| crystal | space group | theory | direct absorption onset at α = 1 μm⁻¹ [eV] |
|---|---|---|---|
| monoclinic ordered Sr0.2Ca0.8Se | C2/m | ML-r²SCAN+rVV10 shifted to the HSE06 gap | 3.8 |
| orthorhombic KY2CuS4 | Cmcm | ML-r²SCAN+rVV10 shifted to the HSE06 gap | 2.5 |
| K3AgTh2Se6 | P21 | ML-r²SCAN+rVV10 shifted to the HSE06 gap | 3.0 |
| trigonal NaHgGaF6 | P-31c | ML-r²SCAN shifted to the HSE06 gap | 5.4 |
| C13H8Br2IFO | P-1 | ML-r²SCAN+rVV10 shifted to the HSE06 gap | 3.8 |
| Pr(NO3)(OH)2 | P4bm | ML-r²SCAN+rVV10 shifted to the HSE06 gap | 5.4 |
| LiMoSbO6 | Ima2 | ML-r²SCAN shifted to the HSE06 gap | 4.0 |
| triclinic C5F6N2O5 | P-1 | ML-r²SCAN+rVV10 shifted to the HSE06 gap | 4.3 |
| monoclinic K2AcPuS4 | P2/m | ML-r²SCAN+rVV10 shifted to the HSE06 gap | 2.7 |
| triclinic Tl11H12N4Se2 | P-1 | ML-r²SCAN+rVV10 shifted to the HSE06 gap | 1.7 |
| Be6V3Zn5GaO20 | P2/c | ML-r²SCAN shifted to the HSE06 gap | 4.0 |
| triclinic Mn3CoPtCl6F6 | P1 | ML-r²SCAN+U shifted to the HSE06 gap | 2.5 |